Surrogate-model predictions

Calculations on Pm-3m NdHg(110) on Pm-3m ZrRh3(111) with ML-predicted r²SCAN+rVV10 yield a work of separation per unit area of 3.08 J/m².
With ML-predicted r²SCAN+rVV10, we obtain for Pm-3m PrMg(110) on Pnma La2TiO5(001) (remark: this method failed a lab check: work of separation) a work of separation per unit area of 1.87 J/m².
With ML-predicted r²SCAN+rVV10, we obtain for hexagonal ZrTe(10-10) on a trigonal Ni2In3(10-10) substrate a work of separation per unit area of 0.98 J/m².
Calculations on orthorhombic Ni2Si(001) on an orthorhombic CaAg(111) substrate with ML-predicted r²SCAN+rVV10 yield a work of separation per unit area of 2.53 J/m².
Calculations on tetragonal K2PtCl4(100) on a hexagonal PbI2(0001) [4H polytype] substrate with ML-predicted r²SCAN+rVV10 yield a work of separation per unit area of 0.15 J/m².
Calculations on cubic VN(100) on a hexagonal Hf2S(0001) substrate with ML-predicted r²SCAN+rVV10 yield a work of separation per unit area of 3.92 J/m².
With ML-predicted r²SCAN+rVV10, we obtain for TaN(10-10) [P-62m] on a hexagonal Tl(10-10) substrate a work of separation per unit area of 2.03 J/m².
With ML-predicted r²SCAN+rVV10, we obtain for hexagonal ZrTe(10-11) on a cubic Si(111) substrate (remark: this method failed a lab check: work of separation) a work of separation per unit area of 2.57 J/m².
Calculations on cubic ScPt3(100) on a rhombohedral Pd20Te7(11-20) substrate with ML-predicted r²SCAN+rVV10 yield a work of separation per unit area of 3.16 J/m².
Calculations on monoclinic Ta2Se3(10-1) on an orthorhombic TiB(001) substrate with ML-predicted r²SCAN+rVV10 yield a work of separation per unit area of 1.6 J/m².
Calculations on tetragonal Mo3B2(100) on a cubic YSe(100) substrate with ML-predicted r²SCAN+rVV10 yield a work of separation per unit area of 2.35 J/m².
With ML-predicted r²SCAN+rVV10, we obtain for cubic LaNi2(110) on a cubic HoHg(110) substrate a work of separation per unit area of 2.58 J/m².
With ML-predicted r²SCAN+rVV10, we obtain for orthorhombic NiSi(011) on a rhombohedral RbLaO2(0001) substrate (remark: this method failed a lab check: work of separation) a work of separation per unit area of 0.48 J/m².
With ML-predicted r²SCAN+rVV10, we obtain for W(110) [Im-3m] on a tetragonal PbF4(001) substrate (remark: this method failed a lab check: work of separation) a work of separation per unit area of 4.51 J/m².
With ML-predicted r²SCAN+rVV10, we obtain for hexagonal WC(11-20) on a hexagonal Hf5Al3N(10-10) substrate a work of separation per unit area of 3.9 J/m².
Calculations on tetragonal NbAs(103) on a tetragonal ZrAl3(001) substrate with ML-predicted r²SCAN+rVV10 yield a work of separation per unit area of 2.24 J/m².